According to ML-DFT (r2SCAN), triclinic Ag4Co2La12Ni4Zn [P1] has a bulk modulus of 45.2 GPa.